trigonal YAlTeO₆(11-24) slab in P-31c, from the bulk band edges
functional: ML-HSE
ionization potential: 8.47 eV

monoclinic silver magnesium indium fluoride AgMgInF₆(010) slab in C2/c, from the bulk band edges
functional: ML-r²SCAN
ionization potential: 6.55 eV

MgCuP in Pnma, (001) surface, from the bulk band edges
functional: ML-r²SCAN
ionization potential: 3.37 eV

monoclinic aluminum lanthanum oxide Al₂La₂O₇(100) slab in C2/m, from the bulk band edges
functional: ML-r²SCAN
ionization potential: 5.89 eV

orthorhombic Ga₂BSb₃O₁₂(103) slab in Immm, from the bulk band edges
functional: ML-HSE
ionization potential: 8.93 eV

BaSrCu2S3 in R3m, (0001) surface, from the bulk band edges
functional: ML-r²SCAN
ionization potential: 3.67 eV

rhombohedral rubidium gold selenide Rb₃AuSe₂(11-20) slab in R-3c, from the bulk band edges
functional: ML-HSE
ionization potential: 3.45 eV

orthorhombic cesium magnesium chloride Cs₂MgCl₄(210) slab in Pnma, from the bulk band edges
functional: ML-r2SCAN+rVV10
ionization potential: 7.34 eV

tetragonal ordered Al₀.₅Ga₀.₅P(001) slab in P-4m2, from the bulk band edges
functional: ML-HSE
ionization potential: 5.56 eV

orthorhombic KH₂PS₂(010) slab in Pnma, from the bulk band edges
functional: ML-HSE
ionization potential: 5.95 eV

Ca2GaSbN4 in Pmn21, (010) surface, from the bulk band edges
functional: ML-r²SCAN
ionization potential: 3.40 eV

rhombohedral Mg₃ZnSi₃As₆Se(10-14) slab in R3, from the bulk band edges
functional: ML-r²SCAN
ionization potential: 5.51 eV

BeZn9Cd2Se12 in Cmmm, (130) surface, from the bulk band edges
functional: ML-r²SCAN
ionization potential: 5.82 eV

CsGaTeS in C2/c, (110) surface, from the bulk band edges
functional: ML-HSE
ionization potential: 4.58 eV

Ga2Se5 in Cc, (101) surface, from the bulk band edges
functional: ML-HSE
ionization potential: 5.87 eV

Ca2Fe4Cu5Se8O30 in P3, (10-10) surface, from the bulk band edges
functional: ML-HSE
ionization potential: 7.31 eV